Compound; Theory; Remark; Ideal work of separation (W_sep) [J/m2]
tetragonal FeNi(101) on monoclinic scandium tantalate (110); ML-r²SCAN+rVV10; this method failed a lab check; 1.34
Fm-3m Co2FeAl(100) on Cmcm CaTi2O4(001); ML-r²SCAN+rVV10; this method failed a lab check; 2.84
tetragonal pentaniobium trisilicide (101) on B1 magnesium oxide (100); ML-r²SCAN+rVV10; this method failed a lab check; 1.13
cubic gallium phosphide (110) on polar orthorhombic zirconia(110), lattice match 2; ML-r²SCAN+rVV10; this method failed a lab check; 1.13
orthorhombic ZrPtGe(100) on cubic germanium(100); ML-r²SCAN+rVV10; this method failed a lab check; 3.18
tetragonal molybdenum dioxide (100) on tetragonal magnesium fluoride (110); ML-r²SCAN+rVV10; this method failed a lab check; 1.11
C2/c Nb2O5(100) on P42/mnm TiO2(101), fit 2; ML-r²SCAN+rVV10; this method failed a lab check; 2.64
P-3m1 TiTe2(0001) on P42/mnm SnO2(100); ML-r²SCAN+rVV10; this method failed a lab check; 0.31